## tetragonal lanthanum palladium gold arsenide La2PdAu3As4 (P-4m2)
ML-r2SCAN meta-GGA results
imaginary dielectric function ε2 (interband only) at 5 eV: 7.56

## BaSc2Sb3 (Immm)
ML-r²SCAN+rVV10 results
imaginary dielectric function ε2 (interband only) at 5 eV: 7.48

## monoclinic Sc2Mg3Ni2 intermetallic (C2/m)
ML-r2SCAN meta-GGA results
imaginary dielectric function ε2 (interband only) at 5 eV: 5.02

## monoclinic LaMg4Ga5 intermetallic (C2/m)
ML-r2SCAN meta-GGA results
imaginary dielectric function ε2 (interband only) at 5 eV: 4.23

## rhombohedral Ag2V3Mo intermetallic (R-3m)
ML-r2SCAN meta-GGA results
imaginary dielectric function ε2 (interband only) at 5 eV: 8.5

## rhombohedral B3AuZr (R-3m)
ML-r2SCAN meta-GGA results
imaginary dielectric function ε2 (interband only) at 5 eV: 8.5

## InGe3P2Ir10 (Cm)
ML-r2SCAN meta-GGA results
imaginary dielectric function ε2 (interband only) at 5 eV: 10.5

## tetragonal calcium zinc iridium chloride CaZnIrCl (P4/nmm)
ML-r2SCAN meta-GGA results
imaginary dielectric function ε2 (interband only) at 5 eV: 4.34

## orthorhombic nickel copper germanide Ni5Cu2Ge (Pbam)
ML-r2SCAN meta-GGA results
imaginary dielectric function ε2 (interband only) at 5 eV: 7.19

## tetragonal beryllium rhodium oxide BeRhO3 (I4/mcm)
ML-r2SCAN meta-GGA results
imaginary dielectric function ε2 (interband only) at 5 eV: 4.09

## ScZr5Rh6 (Cmmm)
ML-r2SCAN meta-GGA results
imaginary dielectric function ε2 (interband only) at 5 eV: 13.2

## orthorhombic Tb2RhCoIn4 intermetallic (Amm2)
ML-r2SCAN meta-GGA results
imaginary dielectric function ε2 (interband only) at 5 eV: 7.97